A fitted model's guesses for real and hypothetical materials (not first-principles results):

[ML-r2SCAN+rVV10 with HSE06 band edges] α-Li₃N(112̄0)/hexagonal GaN(112̄0) junction: hole barrier from Li₃N into GaN = 0.74 eV
[ML-r2SCAN+rVV10 with HSE06 band edges] cubic Mg₂Ge(111)/cubic AlP(111)B junction, fit 2: hole barrier from Mg₂Ge into AlP = 1.19 eV